- cubic magnesium actinium selenide (MgAc2Se4) in Fd-3m, Ni_Mg: ML-r2SCAN with HSE06 band edges (remark: further charges may be stable) donor level (+/0) above Ev 0.43 eV
- rhombohedral strontium aluminum arsenide (Sr3Al3As5) in R-3c, V_As: ML-r2SCAN+rVV10 with HSE06 band edges (remark: further charges may be stable) donor level (+/0) above Ev 1.33 eV
- cubic gallium aluminum phosphide (Ga3AlP4) in P-43m, P_Al: ML-r2SCAN with HSE06 band edges (remark: further charges may be stable) donor level (+/0) above Ev 1.45 eV
- cubic ScNiBi intermetallic in F-43m, Sn_Bi: ML-HSE06 (remark: further charges may be stable) donor level (+/0) above Ev 0.01 eV
- monoclinic rubidium hafnium fluoride (Rb2HfF6) in C2/m, F_i: ML-HSE06 (remark: further charges may be stable) donor level (+/0) above Ev 0.79 eV
- orthorhombic mercury vanadium oxide (HgV2O6) in Pbca, Hg_V: ML-HSE06 (remark: further charges may be stable) donor level (+/0) above Ev 0.83 eV
- monoclinic Na2Mg4CuSi6As9 in P2/m, Ca_Na: ML-HSE06 (remark: further charges may be stable) donor level (+/0) above Ev 1.36 eV
- Pb3GeTe4 in P4/mmm, interstitial H: ML-HSE06 (remark: further charges may be stable) donor level (+/0) above Ev 0.56 eV
- monoclinic FeTi6SbO16 in C2/m, V_O: ML-HSE06 (remark: further charges may be stable) donor level (+/0) above Ev 3.05 eV
- tetragonal AgCuHgGeS4 in I-4, H_i: ML-HSE06 (remark: further charges may be stable) donor level (+/0) above Ev 1.03 eV
- monoclinic ZnSiO3 in C2/c, P_Si: ML-r2SCAN with HSE06 band edges (remark: further charges may be stable) donor level (+/0) above Ev 5.17 eV
- cubic calcium hafnium oxide (CaHfO3) in Pm-3m, Hf_i: ML-HSE06 (remark: further charges may be stable) donor level (+/0) above Ev 4.90 eV
- monoclinic rhodium tin sulfide (RhSnS) in P21/c, Cl_S: ML-HSE06 (remark: further charges may be stable) donor level (+/0) above Ev 0.39 eV
- orthorhombic ZnMoSeO6 in P21212, V_Mo: ML-r2SCAN+rVV10 with HSE06 band edges (remark: further charges may be stable) donor level (+/0) above Ev 1.46 eV
- orthorhombic SrCuScSe2S in Cmcm, Pd_Se: ML-r2SCAN with HSE06 band edges (remark: further charges may be stable) donor level (+/0) above Ev 0.41 eV
- monoclinic BaRaH2Br6O18 in P21/c, V_H: ML-HSE06 (remark: further charges may be stable) donor level (+/0) above Ev 0.92 eV
- Ba3SiO5 in I4/mcm, C on O's site: ML-r2SCAN with HSE06 band edges (remark: further charges may be stable) donor level (+/0) above Ev 1.38 eV
- trigonal mercury selenide (HgSe) in P3221, Li_i: ML-HSE06 (remark: further charges may be stable) donor level (+/0) above Ev 1.49 eV
- monoclinic cesium thorium oxide (Cs4ThO4) in C2/m, Th_i: ML-DD-RSH-CAM (remark: further charges may be stable) donor level (+/0) above Ev 4.18 eV
- hexagonal aluminum hafnium sulfide (Al2HfS5) in P63mc, Hf_S: ML-HSE06 (remark: further charges may be stable) donor level (+/0) above Ev 1.89 eV
- BaGeO3 in C2/c, K on Ba's site: ML-DD-RSH-CAM (remark: further charges may be stable) donor level (+/0) above Ev 1.23 eV
- Cu2CdGeSe4 in I-42m, Cd on Cu's site: ML-HSE06 (remark: further charges may be stable) donor level (+/0) above Ev 0.85 eV
- Y5ScN6 in C2/m, interstitial H: ML-r2SCAN with HSE06 band edges (remark: further charges may be stable) donor level (+/0) above Ev 1.08 eV
- tetragonal Na5Nd4Si4O16F in I-4, Zr_Nd: ML-r2SCAN with HSE06 band edges (remark: further charges may be stable; 4f levels left out) donor level (+/0) above Ev 5.30 eV
- rhombohedral calcium rhodium tin oxide (CaRh2SnO6) in R3, V_O: ML-HSE06 (remark: further charges may be stable) donor level (+/0) above Ev 0.79 eV
- hexagonal gallium nitride (GaN) in P63mc, Mg_Ga: ML-HSE06 (remark: further charges may be stable) donor level (+/0) above Ev 0.01 eV
- AlN in P63mc, Mg on Al's site: ML-DD-RSH-CAM (remark: further charges may be stable) donor level (+/0) above Ev 0.56 eV
- orthorhombic CaPdP2O7 in Imma, Li_Ca: ML-r2SCAN with HSE06 band edges (remark: further charges may be stable) donor level (+/0) above Ev 0.01 eV
- monoclinic aluminum tantalum oxide (AlTaO4) in C2/m, Co_O: ML-r2SCAN with HSE06 band edges (remark: further charges may be stable) donor level (+/0) above Ev 3.44 eV
- triclinic barium bismuth oxide (BaBiO3) in P-1, V_O: ML-r2SCAN with HSE06 band edges (remark: further charges may be stable) donor level (+/0) above Ev 0.83 eV
- MoO3 in Pnma, N on O's site: ML-HSE06 (remark: further charges may be stable) donor level (+/0) above Ev 1.46 eV
- orthorhombic yttrium aluminum oxide (Y3AlO6) in Cmc21, Dy_Al: ML-DD-RSH-CAM (remark: further charges may be stable; 4f levels left out) donor level (+/0) above Ev 1.50 eV